| Compound | Symmetry | Theory | Result |
|---|---|---|---|
| triclinic H6 N6 O6 Ru4 | P1̄, No. 2 | ML-r2SCAN+rVV10 | effective mass of holes 2.9 m₀ |
| orthorhombic Mn3 O8 Sn2 | Pmn2₁, No. 31 | ML-r2SCAN+U | effective mass of holes 5 m₀ |
| monoclinic Fe1 K6 Li6 O16 Sc1 | C2/m, No. 12 | ML-DFT (r2SCAN) | effective mass of holes 7 m₀ |
| monoclinic B4 Rb2 Se9 Si1 | C2, No. 5 | ML-r2SCAN+rVV10 | effective mass of holes 1.7 m₀ |
| LiSr3Be3(BS3)3F4 | R3m | ML-DFT (r2SCAN) | effective mass of holes 1.4 m₀ |
| tetragonal As2 Gd1 La1 O2 Zn2 | P4mm, No. 99 | ML-DFT (r2SCAN) | effective mass of holes 0.4 m₀ |
| Gd3BiO4Se3 | Amm2 | ML-DFT (r2SCAN) | effective mass of holes 0.7 m₀ |
| rhombohedral Ag1 Br6 In1 K2 | R3, No. 146 | ML-r2SCAN+rVV10 | effective mass of holes 1.8 m₀ |
| cubic H3 Na1 O12 Pa4 | Im3̄, No. 204 | ML-DFT (r2SCAN) | effective mass of holes 1.6 m₀ |
| As3O4F2 | P21 | ML-r2SCAN+U | effective mass of holes 2.9 m₀ |
| monoclinic Cr1 Eu1 H1 O5 | P2₁/c, No. 14 | ML-DFT (r2SCAN) | effective mass of holes 10 m₀ |
| monoclinic Cr1 Mg1 Mn3 O8 | C2/m, No. 12 | ML-r2SCAN+U | effective mass of holes 2.5 m₀ |
| monoclinic C₆H₂Cl₃OIn | C2/c, No. 15 | ML-r2SCAN+rVV10 | effective mass of holes 5 m₀ |
| orthorhombic Ba1 Cd1 Ga4 O8 | Imm2, No. 44 | ML-DFT (r2SCAN) | effective mass of holes 4 m₀ |
| trigonal F6 Fr1 Sb1 Sn1 | P3, No. 143 | ML-DFT (r2SCAN) | effective mass of holes 5 m₀ |
| monoclinic Ba2 O5 Se1 | Pc, No. 7 | ML-DFT (r2SCAN) | effective mass of holes 6 m₀ |
| monoclinic C₈H₂₄Cl₂N₄ | P2₁/c, No. 14 | ML-r2SCAN+rVV10 | effective mass of holes 7 m₀ |
| FrNa2SbSe4 | P2 | ML-r2SCAN+rVV10 | effective mass of holes 2.0 m₀ |
| orthorhombic F1 Ge1 O4 P1 | Pnma, No. 62 | ML-DFT (r2SCAN) | effective mass of holes 3.2 m₀ |
| triclinic Be1 K4 P14 | P1, No. 1 | ML-r2SCAN+rVV10 | effective mass of holes 4 m₀ |
| C17H16N2O4 | P-1 | ML-r2SCAN+rVV10 | effective mass of holes 10 m₀ |
| triclinic C₁₃H₁₆N₄O₄S | P1̄, No. 2 | ML-r2SCAN+rVV10 | effective mass of holes 11 m₀ |
| Ba2CrO3Br | P1 | ML-DFT (r2SCAN) | effective mass of holes 15 m₀ |
| trigonal Ca1 F6 Sr2 | P3̄m1, No. 164 | ML-r2SCAN+rVV10 | effective mass of holes 4 m₀ |
| orthorhombic Cl2 O1 Os1 | Immm, No. 71 | ML-DFT (r2SCAN) | effective mass of holes 0.32 m₀ |
| monoclinic Al1 O16 V7 | C2/c, No. 15 | ML-DFT (r2SCAN) | effective mass of holes 6 m₀ |
| rhombohedral Hf4 O24 Pb1 V6 | R3̄, No. 148 | ML-DFT (r2SCAN) | effective mass of holes 11 m₀ |
| monoclinic Ba6 In1 O32 Y17 | Pm, No. 6 | ML-r2SCAN+rVV10, averaged at 300 K | average hole effective mass 4 m₀ |
| Pb2SeS | R-3m | ML-r2SCAN+rVV10 | effective mass of holes 0.15 m₀ |
| Sr3CaMgTi2O15 | P-1 | ML-DFT (r2SCAN) | effective mass of holes 5 m₀ |
| Ba2LaVO5 | P21/c | ML-r2SCAN+U | effective mass of holes 17 m₀ |
| Li2AgIrF8 | Cmmm | ML-DFT (r2SCAN) | effective mass of holes 5 m₀ |